* amorphous silicon scandium aluminum tantalum oxide (Si0.65Sc0.26Al0.05Ta0.04O1.865): ML-HSE06 (remark: a learned potential made the glass) estimated gap with tail states 5.57 eV
* a-S-Si-O-Ge (16 at.% Si, 10 at.% O and 4 at.% Ge, balance S): ML-r2SCAN+D3 (remark: a learned potential made the glass) estimated gap without tail states 2.64 eV
* amorphous Ge25As27Te48: ML-HSE06 (remark: a learned potential made the glass) estimated gap without tail states 1.35 eV
* amorphous yttrium germanium titanium oxide (Y0.58Ge0.33Ti0.09O1.71): ML-r2SCAN (remark: a learned potential made the glass) estimated gap with tail states 3.76 eV
* amorphous Ge16Ga7S60Se17: ML-r2SCAN+D3 (remark: a learned potential made the glass) estimated gap without tail states 1.94 eV
* amorphous Al77Ag23 oxide: ML-r2SCAN (remark: a learned potential made the glass) estimated gap with tail states 3.04 eV
* amorphous Sb30Ge33Se37: ML-HSE06 (remark: a learned potential made the glass) estimated gap without tail states 1.42 eV
* amorphous silicon magnesium strontium oxide (Si0.55Mg0.37Sr0.08O1.55): ML-HSE06 (remark: a learned potential made the glass) estimated gap with tail states 5.44 eV
* amorphous Si93Ti7 oxynitride with 6% N: ML-HSE06 (remark: a learned potential made the glass) estimated gap with tail states 4.20 eV
* amorphous aluminum yttrium tantalum silicon oxide (Al0.47Y0.24Ta0.18Si0.11O1.735): ML-HSE06 (remark: a learned potential made the glass) estimated gap with tail states 5.22 eV
* amorphous tantalum silicon lanthanum oxide (Ta0.51Si0.38La0.11O2.2): ML-r2SCAN (remark: a learned potential made the glass) estimated gap with tail states 3.87 eV
* amorphous silicon magnesium aluminum oxide (Si0.62Mg0.29Al0.09O1.665): ML-r2SCAN (remark: a learned potential made the glass) estimated gap with tail states 4.39 eV